The (10-1) surface of Na4RuRh3Ge4 (Pm) was studied in ML-r2SCAN, where its DFT-r2SCAN CO adsorption energy equals -2.4 eV.
The (11-20) facet of trigonal O5Si3 (#156) was studied in ML-r2SCAN, where its DFT-r2SCAN NH2 adsorption energy equals -1.1 eV.